As (01-12)/1L-MoS2 / ML-r2SCAN+rVV10 / unrelaxed work of adhesion 0.38 J/m^2